Within ML-r2SCAN+rVV10, a-Te49Sb26S25 (remark: a learned potential made the glass) is found to have a ρ of 5.2 g/cm³.
Within ML-r2SCAN+rVV10, amorphous In93W7 oxide (remark: a learned potential made the glass) is found to have a ρ of 7.0 g/cm³.
Within ML-r2SCAN, Bi46Mg37Si17 metallic glass (remark: a learned potential made the glass) is found to have a ρ of 5.8 g/cm³.
a-Al2O3-SiO2-SnO2 (molar ratio 47.1:41.2:11.8) was studied in ML-r2SCAN+rVV10 (remark: a learned potential made the glass), where its ρ equals 3.3 g/cm³.
a-Al2O3-SiO2-MgO (molar ratio 50.4:27.1:22.6) was studied in ML-r2SCAN+rVV10 (remark: a learned potential made the glass), where its ρ equals 3.0 g/cm³.
Within ML-r2SCAN+rVV10, a-ZrO2-Ta2O5-SiO2 (molar ratio 88.3:6.4:5.3) (remark: a learned potential made the glass) is found to have a ρ of 5.7 g/cm³.
Within ML-r2SCAN+rVV10, a-Y2O3-Na2O (molar ratio 51:49) (remark: a learned potential made the glass) is found to have a ρ of 4.0 g/cm³.
Co83Si17 metallic glass was studied in ML-r2SCAN (remark: a learned potential made the glass), where its ρ equals 8.1 g/cm³.
a-SnO2-ZnO-In2O3-Ga2O3 (molar ratio 54.8:26.2:11.9:7.1) was studied in ML-r2SCAN+rVV10 (remark: a learned potential made the glass), where its ρ equals 6.4 g/cm³.
a-Se66B17C17 was studied in ML-r2SCAN (remark: a learned potential made the glass), where its ρ equals 3.8 g/cm³.
Within ML-r2SCAN+rVV10, a-Sn46Te38Se10Ge6 (remark: a learned potential made the glass) is found to have a ρ of 5.8 g/cm³.
Within ML-r2SCAN+rVV10, a-Si0.5La0.5O1.03N0.48 (remark: a learned potential made the glass) is found to have a ρ of 4.9 g/cm³.